ML-r2SCAN+rVV10 gives Nd5GeS4 [I4/m] an incompressibility of 86 GPa. ML-DFT-r2SCAN gives Ir<sub>2</sub>Al<sub>2</sub>O<sub>7</sub> [Fd-3m, cubic] an incompressibility of 260 GPa. ML-DFT-r2SCAN gives Al<sub>2</sub>Ge<sub>3</sub> [Pmmn, orthorhombic] an incompressibility of 67 GPa. ML-DFT-r2SCAN gives BaSiN2 [Cmce] an incompressibility of 104 GPa.